ML estimates for known or invented materials (not first-principles results):

CsRb₅Br₆ (No. 12) was studied in ML-r2SCAN+rVV10 shifted to the HSE06 gap, where its predicted onset above band gap equals 0.02 eV.

ZnBi₂Cs₂Te₅ (No. 62) was studied in ML-r2SCAN shifted to the HSE06 gap + SOC, where its predicted onset above band gap equals 0.12 eV.

Within ML-r2SCAN+rVV10 shifted to the HSE06 gap, PrRbSiSe₂S₂ (No. 10) (remark: 4f levels left out) is found to have a predicted onset above band gap of 0.44 eV.

AgP₃O₈ (No. 12) was studied in ML-r2SCAN shifted to the HSE06 gap, where its predicted onset above band gap equals 0.94 eV.

Within ML-r2SCAN+rVV10 shifted to the HSE06 gap, Bi₃SBr₇ (No. 156) is found to have a predicted onset above band gap of 0.25 eV.

RhSr₂KCl₈ (No. 2) was studied in ML-r2SCAN+U+rVV10 shifted to the HSE06 gap, where its predicted onset above band gap equals 0.17 eV.

Be₁₃ZnS₁₅ (No. 8) was studied in ML-r2SCAN shifted to the HSE06 gap, where its predicted onset above band gap equals 1.02 eV.

Mn₁₃H₂₀O₃ (No. 186) was studied in ML-r2SCAN+rVV10 shifted to the HSE06 gap, where its predicted onset above band gap equals 0.22 eV.

Within ML-r2SCAN shifted to the HSE06 gap, Bi₂Zn₃Li₁₉SbO₁₈ (No. 159) is found to have a predicted onset above band gap of 0.29 eV.

Within ML-r2SCAN shifted to the HSE06 gap, Na₆SeO₆ (No. 148) is found to have a predicted onset above band gap of 0.45 eV.

Within ML-r2SCAN+rVV10 shifted to the HSE06 gap, Na₃Rb₂Br₅ (No. 143) is found to have a predicted onset above band gap of 0.04 eV.

Within ML-r2SCAN+rVV10 shifted to the HSE06 gap, Sn₄TeS₃ (No. 6) is found to have a predicted onset above band gap of 0.46 eV.

NaKH₂F₄ (No. 97) was studied in ML-r2SCAN shifted to the HSE06 gap, where its predicted onset above band gap equals 0.16 eV.

KCl2F7 (P-1) was studied in ML-r2SCAN shifted to the HSE06 gap, where its predicted onset above band gap equals 0.14 eV.

Ga₅CdLaO₁₀ (No. 14) was studied in ML-r2SCAN shifted to the HSE06 gap, where its predicted onset above band gap equals 0.20 eV.

SnNiY₂Se₆ (No. 60) was studied in ML-r2SCAN+rVV10 shifted to the HSE06 gap, where its predicted onset above band gap equals 0.21 eV.

AlBa₂LiO₄ (No. 11) was studied in ML-r2SCAN shifted to the HSE06 gap, where its predicted onset above band gap equals 0.44 eV.

Within ML-r2SCAN shifted to the HSE06 gap, LiKZnSn (P21/m) is found to have a predicted onset above band gap of 0.48 eV.

C₁₈H₁₄BrF₃O₂ (No. 4) was studied in ML-r2SCAN+rVV10 shifted to the HSE06 gap, where its predicted onset above band gap equals 0.04 eV.

Within ML-r2SCAN+rVV10 shifted to the HSE06 gap, Sc₂Ba₃P₄ (No. 52) is found to have a predicted onset above band gap of 0.15 eV.

ZrAgCsCl₆ (No. 163) was studied in ML-r2SCAN shifted to the HSE06 gap + SOC, where its predicted onset above band gap equals 0.01 eV.

Within ML-r2SCAN+rVV10 shifted to the HSE06 gap, CsRb10In2Si3Te9 (P-62m) is found to have a predicted onset above band gap of 0.24 eV.

Ca₂FrGeCl₁₁ (No. 201) was studied in ML-r2SCAN+rVV10 shifted to the HSE06 gap, where its predicted onset above band gap equals 0.10 eV.

Within ML-r2SCAN shifted to the HSE06 gap, RbMgAlF6 (Imma) is found to have a predicted onset above band gap of 0.33 eV.